Estimates, from a fitted model

For each compound: ML-estimated band gap [eV]; ML-estimated bulk modulus B [GPa]; ML-estimated formation enthalpy [eV/atom]; ML-estimated Debye temperature Θ_D [K]
Ti2CaBaN4 1.7 111 -1.52 440
BaP7 1.5 31.6 -0.43 280
Ag3SO4F 3.3 61 -1.06 170
AuTlI3 1.1 16.3 -0.34 99
Rb3Tb0.6Eu0.4Br6 2.8 13.7 -2.08 130
Tl2SiS6Sb2 1.9 21.6 -0.48 170
Pb0.2Sr1.8SnO4 3.9 131 -2.63 440
SrSbO2Cl 3.6 47.7 -2.32 250
Tl4V2S11 1.5 23.9 -0.49 170
RbTa3(SeO6)2 3.9 63 -2.29 310
HLa0.8In0.2MoO4 2.2 108 -2.38 380
Ag19Ru2O9F10 1.5 83 -0.78 180
Ga5Sn(BaSe3)4 2.3 34.1 -1.34 200
MoTbS4Cl 1.7 34.6 -1.31 230
Te0.9Ge1.01S0.1 0.68 36.2 -0.22 210
Ag5Pb2N0.12O5.88 1.3 81 -0.53 180
BiCd9Zn3Te6Cl15 2.6 27.3 -1.03 160
Dy0.2La0.8In3S6 1.2 69 -1.16 270
BiSnSbS4 1.0 35.3 -0.40 210
Na0.55Cu1.45EuSe4Sn 1.6 39.9 -0.98 190
AgS3TlZr 1.5 43.2 -1.04 200
GaAlTe3 1.3 30.2 -0.60 200
Ag10Dy2Na2P4S19 2.4 49.2 -0.67 220
EuCr2Si3O10 (P21/m) 2.5 133 -2.99 570